formula & symmetry & case & theory & remark & result \\
\hline
Hf$_{2}$CoGe & Cmcm & - & ML-DFT (r2SCAN) & - & second-order elastic constant C$_{44}$ 86 GPa \\
ordered LaRh$_{2}$Ge$_{0.5}$Si$_{1.5}$ & P$\bar{4}$m2 & - & ML-DFT (r2SCAN) & - & luminous transmittance T$_{lum}$ for a 10 nm thin film 35 % \\
Na$_{2}$CuVS$_{4}$ & C2 & neutral Cu vacancy & ML-r2SCAN+rVV10 & - & change in total supercell magnetisation on introducing a vacancy 0.00 μ_B \\
Ca$_{9}$Al$_{6}$Cu$_{3}$Ir & P$\bar{3}$m1 & - & ML-DFT (r2SCAN) & - & maximum spin moment within an atomic sphere 0.2 μ_B \\
CaCuRhGa2 & I-4m2 & - & ML-DFT (r2SCAN) & - & longitudinal acoustic velocity 4.5 km s⁻¹ \\
Y$_{3}$Hf$_{2}$As$_{15}$Pd$_{12}$Rh$_{8}$ & Cmcm & - & ML-DFT (r2SCAN) & - & ρλ product along the least favorable axis 45 ×10⁻¹⁶ Ω m² \\
CaMg$_{2}$Hg$_{3}$Te$_{6}$ & P2$_{1}$/c & - & ML-DFT (r2SCAN) & - & effective longitudinal optical phonon frequency 15 meV \\
Te2PtSe3S3 & C2/c & - & ML-hybrid DFT (HSE06) & - & predicted direct gap E$_{g}$,dir with spin-orbit coupling included 1.1 eV \\
Sn$_{4}$Ni$_{3}$S & P6$_{3}$mc & - & ML-r2SCAN+rVV10 & - & electron mass m* in the basal (ab) plane 0.6 m_e \\
AlMo3N5 & Pmc21 & - & ML-DFT (r2SCAN) & - & second-order elastic constant C$_{66}$ 180 GPa \\
Hf$_{12}$B$_{5}$Sb$_{4}$C$_{5}$ & R$\bar{3}$m & - & ML-r2SCAN+rVV10 & - & cell volume per atom 15 Å3/atom \\
CsKMoSe$_{2}$O$_{2}$ & C2/m & - & ML-r2SCAN shifted to the HSE06 gap with spin–orbit coupling & - & predicted optical absorption onset relative to E$_{g}$ 0.11 eV \\
NiLiSb$_{2}$ & P$\bar{3}$m1 & - & ML-DFT (r2SCAN) & - & interband imaginary permittivity ε″ at 2 eV 17 \\
RuAl$_{5}$ & I4/mcm & - & ML-DFT (r2SCAN) & - & zero-point vibrational energy 45 meV per atom \\
NiH$_{6}$C$_{5}$S$_{3}$N$_{2}$O$_{3}$ & P3 & - & ML-hybrid DFT (HSE06) & - & reflectance in the transparent region below the gap 0.08 \\
amorphous 48ZnO–17.3Ga$_{2}$O$_{3}$–16In$_{2}$O$_{3}$–18.7SnO$_{2}$ (mol%) & - & - & ML-r2SCAN+rVV10 & a learned potential made the glass & average nearest-neighbor bond length 2.02 Å \\